Estimated by a model fitted to DFT

Compound	Symmetry	Case	Functional	Remark	Result
monoclinic gallium oxide	-	W incorporated on the Ga sublattice adjacent to F in an interstitial position (W$_{\mathrm{Ga}}$–F$_{\mathrm{i}}$)	surrogate hybrid DFT (HSE06)	-	E$_{bind}$ (W$_{\mathrm{Ga}}$[0] + F$_{\mathrm{i}}$[-1] -> (W$_{\mathrm{Ga}}$–F$_{\mathrm{i}}$)[-1], positive = bound) 0.27 eV
2H-molybdenum disulfide	No. 194	Mn incorporated on the Mo sublattice adjacent to H in an interstitial position (Mn$_{\mathrm{Mo}}$–H$_{\mathrm{i}}$)	surrogate hybrid DFT (HSE06)	-	E$_{bind}$ (Mn$_{\mathrm{Mo}}$[0] + H$_{\mathrm{i}}$[+1] -> (Mn$_{\mathrm{Mo}}$–H$_{\mathrm{i}}$)[+1], positive = bound) 0.15 eV
C-type yttrium oxide	-	Al incorporated on the Y sublattice adjacent to La incorporated on the Y sublattice (Al$_{\mathrm{Y}}$–La$_{\mathrm{Y}}$)	estimated hybrid DFT (HSE06)	-	E$_{bind}$ (neutral pair from neutral constituents, positive = bound) 0.24 eV
HfO$_2$ (hafnium oxide)	No. 29	N incorporated on the O sublattice adjacent to Te incorporated on the O sublattice (N$_{\mathrm{O}}$–Te$_{\mathrm{O}}$)	ML-hybrid DFT (HSE06)	-	E$_{bind}$ (N$_{\mathrm{O}}$[-1] + Te$_{\mathrm{O}}$[+2] -> (N$_{\mathrm{O}}$–Te$_{\mathrm{O}}$)[+1], positive = bound) 1.76 eV
Si$_2$N$_2$O (disilicon dinitride oxide)	No. 36	Al incorporated on the Si sublattice adjacent to Sc incorporated on the Si sublattice (Al$_{\mathrm{Si}}$–Sc$_{\mathrm{Si}}$)	ML-estimated hybrid DFT (HSE06)	-	E$_{bind}$ (Al$_{\mathrm{Si}}$[-1] + Sc$_{\mathrm{Si}}$[-1] -> (Al$_{\mathrm{Si}}$–Sc$_{\mathrm{Si}}$)[-2], positive = bound) -0.82 eV
alpha-alumina	No. 167	Mg incorporated on the Al sublattice adjacent to Mn incorporated on the Al sublattice (Mg$_{\mathrm{Al}}$–Mn$_{\mathrm{Al}}$)	ML-hybrid DFT (HSE06)	-	E$_{bind}$ (neutral pair from neutral constituents, positive = bound) 2.13 eV
CdTe	F-43m	Co migration by the interstitial mechanism, zinc-blende, charge +1	surrogate DFT (r2SCAN)	-	migration barrier 0.5 eV
GaAs (gallium arsenide)	-	W incorporated on the Ga sublattice adjacent to a vacancy on the Ga sublattice (W$_{\mathrm{Ga}}$–V$_{\mathrm{Ga}}$)	ML-estimated hybrid DFT (HSE06)	-	E$_{bind}$ (E$_F$ at the CBM, positive = bound) 0.68 eV
HfZrO$_4$ (HZO)	No. 7	Sc incorporated on the Hf sublattice adjacent to a vacancy on the Hf sublattice (Sc$_{\mathrm{Hf}}$–V$_{\mathrm{Hf}}$), an ordered alloy	ML-hybrid DFT (HSE06)	-	E$_{bind}$ (Sc$_{\mathrm{Hf}}$[-1] + V$_{\mathrm{Hf}}$[-4] -> (Sc$_{\mathrm{Hf}}$–V$_{\mathrm{Hf}}$)[-5], positive = bound) -0.49 eV
4H-silicon carbide	-	B incorporated on the C sublattice adjacent to F in an interstitial position (B$_{\mathrm{C}}$–F$_{\mathrm{i}}$)	surrogate hybrid DFT (HSE06)	shallow levels aren't counted	(0/-2) defect level above the top of the valence band 2.07 eV
α-quartz SiO2	P3221	C on O's site next to Se on O's site	ML-hybrid DFT (HSE06)	-	E$_{bind}$ (C$_{\mathrm{O}}$[+2] + Se$_{\mathrm{O}}$[+1] -> (C$_{\mathrm{O}}$–Se$_{\mathrm{O}}$)[+3], positive = bound) 0.7 eV
rutile tin dioxide	-	N incorporated on the O sublattice adjacent to Si incorporated on the Sn sublattice (N$_{\mathrm{O}}$–Si$_{\mathrm{Sn}}$)	ML-estimated hybrid DFT (HSE06)	-	E$_{bind}$ (E$_F$ at the VBM, positive = bound) 1.3 eV
ZnO (zinc oxide)	-	S incorporated on the O sublattice adjacent to Sb incorporated on the Zn sublattice (S$_{\mathrm{O}}$–Sb$_{\mathrm{Zn}}$)	surrogate hybrid DFT (HSE06)	shallow levels aren't counted	(+2/+1) defect level above the top of the valence band 1.6 eV
ZnSe (zinc selenide)	-	Ru hopping between interstitial positions, charge state 0	ML-estimated hybrid DFT (HSE06)	-	migration barrier 0.97 eV
wurtzite GaN	P63mc	interstitial F next to interstitial N	ML-hybrid DFT (HSE06)	-	E$_{bind}$ (F$_{\mathrm{i}}$[-1] + N$_{\mathrm{i}}$[0] -> (F$_{\mathrm{i}}$–N$_{\mathrm{i}}$)[-1], positive = bound) 0.58 eV
C	Fd-3m	vacancy of C next to interstitial N	surrogate hybrid DFT (HSE06)	shallow levels aren't counted	(0/-1) defect level below the bottom of the conduction band 2.66 eV
tetragonal strontium titanate	No. 140	Fe incorporated on the Ti sublattice adjacent to Si incorporated on the Sr sublattice (Fe$_{\mathrm{Ti}}$–Si$_{\mathrm{Sr}}$)	ML-estimated hybrid DFT (HSE06)	-	E$_{bind}$ (Fe$_{\mathrm{Ti}}$[0] + Si$_{\mathrm{Sr}}$[+2] -> (Fe$_{\mathrm{Ti}}$–Si$_{\mathrm{Sr}}$)[+2], positive = bound) 0.17 eV
Si (silicon)	-	Ag at a substitutional site adjacent to As at a substitutional site (Ag$_{\mathrm{Si}}$–As$_{\mathrm{Si}}$)	ML-estimated hybrid DFT (HSE06)	shallow levels aren't counted	(+1/0) defect level above the top of the valence band 0.32 eV
rutile germanium dioxide	No. 136	H in an interstitial position adjacent to vanadium in an interstitial position	ML-hybrid DFT (HSE06)	-	E$_{bind}$ (H$_{\mathrm{i}}$[+1] + vanadium$_{\mathrm{i}}$[+1] -> (H$_{\mathrm{i}}$–vanadium$_{\mathrm{i}}$)[+2], positive = bound) 0.19 eV
InP (indium phosphide)	-	I incorporated on the P sublattice adjacent to Sr incorporated on the In sublattice (I$_{\mathrm{P}}$–Sr$_{\mathrm{In}}$)	surrogate hybrid DFT (HSE06)	-	E$_{bind}$ (E$_F$ at the VBM, positive = bound) 0.74 eV
monoclinic zirconia	-	Cl incorporated on the O sublattice adjacent to Nb incorporated on the Zr sublattice (Cl$_{\mathrm{O}}$–Nb$_{\mathrm{Zr}}$)	estimated hybrid DFT (HSE06)	shallow levels aren't counted	(+4/+2) defect level above the top of the valence band 0.39 eV
bixbyite indium oxide	No. 206	Ga incorporated on the In sublattice adjacent to Cl in an interstitial position (Ga$_{\mathrm{In}}$–Cl$_{\mathrm{i}}$)	estimated hybrid DFT (HSE06)	-	E$_{bind}$ (E$_F$ at the CBM, positive = bound) 0.38 eV
ZnTe	F-43m	He migration by the interstitial mechanism, zinc-blende, charge 0	ML-estimated DFT (r2SCAN)	-	migration barrier 0.64 eV
rhombohedral lithium tantalate	-	vanadium hopping between interstitial positions, charge state +2	ML-estimated DFT (r2SCAN)	-	migration barrier 2.26 eV